Surrogate-model predictions for materials that may not exist:

ML-DFT (PBEsol) predicts that tetragonal Hf3Mo4Pd2Au (P-4m2, No. 115) has a predicted Eg of 0.00 eV.
ML-r2SCAN+rVV10 on a learned potential's paths predicts that sodium vacancy diffusion in tetragonal Na2Sr2TlP7 (P4/nmm, No. 129) (ion charge: 3, path: the easiest) has an activation energy for migration of 0.54 eV.
ML-r2SCAN+rVV10 with HSE06 band edges predicts that the rutile-type IrO2(100)/rhombohedral CuGaO2(01-12) interface (remark: this method failed a lab check) has an electron Schottky barrier of 1.43 eV.
ML-hybrid DFT (HSE06) predicts that the (100) surface of AlNiSbO6 (P42nm) (from the bulk band edges) has an ionization potential (IP) of 9.01 eV.
ML-DFT (r2SCAN) gives Al2Ni3 (C2/m) a plasma frequency of 4.91 eV.
ML-r2SCAN+rVV10 with HSE06 band edges gives the orthorhombic IrSi(011)/B3 BeTe(100) interface, fit 2 (remark: this method failed a lab check) an electron Schottky barrier of 1.85 eV.
ML-DFT (r2SCAN) gives Pd/Ti site exchange in orthorhombic TiPdGe (Pnma, No. 62) (charge: 0) a formation energy of a pair of neighbouring anti-site defects of 1.85 eV.
ML-r2SCAN and HSE06 gives monoclinic Mg5CdS6 (C2/m, No. 12) an ε(0) of 16.6.